Estimates, from a fitted model

# ML-estimated maximum zone-centre phonon frequency [cm⁻¹]; ML-estimated formation enthalpy [eV/atom]; ML-estimated Debye temperature [kelvins]
Na2Cu(WO4)2, 953 -2.06 328
praseodymium silver carbide PrAgC2, 1381 -0.11 323
Cu3NiV2Se9, 353 -0.47 216
orthorhombic yttrium copper germanide Y3Cu4Ge4 (Immm, orthorhombic), 252 -0.65 371
PdNbF7 (P21/m), 708 -2.61 234
samarium yttrium oxide SmYO3, 615 -3.87 446
Ho3Ni1.94Zn0.06O7, 675 -2.90 387
Al3 As4 O12 Y1, 920 -2.48 401
Ca0.95Eu0.05B6, 1315 -0.45 806
RbAlH2CO5, 3039 -2.05 407
Br2 Ca3 Ge1 O4, 751 -2.77 329
Pr1.5Sm1.5GaN0.924O0.14, 385 -1.10 270
Ba2 La1 O8 Sb1 Si1, 928 -3.07 379
Br1 In2 Rb1 Se3, 247 -1.00 148
Cr2 Ge1 S5, 422 -0.74 346
tetragonal lead barium oxide Pb0.9Ba0.1O (P4/nmm, tetragonal), 487 -1.33 170
Al2PBrO0.8Se3.2, 902 -1.05 177
cadmium calcium copper fluoride Cd0.95Ca0.05CuF4, 515 -2.22 358
I1 K1 O6 Sr2, 719 -2.05 366
Ca1 Ge3 O9 Sn1, 916 -2.20 437
tantalum titanium oxide TaTi5O6, 616 -2.74 574
orthorhombic vanadium silver fluoride V6AgF5 (Cmcm, orthorhombic), 433 -1.71 362
aluminum gallium arsenide Al0.21Ga0.79As, 365 -0.46 347
Ge0.93Sn0.07, 293 -0.01 340
B1 H17 Mg2 Sr5, 1812 -0.49 459
C9.94N0.06H8, 3294 0.06 310
In2NiTi0.92S2.58, 376 -0.81 261
cesium magnesium oxide Cs2Mg2O3, 619 -2.28 284
Cr2 O8 Zr1, 1006 -2.19 368
Mo1 S4 Sb1, 459 -0.47 230
Li1 O4 Se1, 961 -1.14 321
trigonal Mg1 O6 Si1 Te1 (P312, trigonal), 812 -2.28 604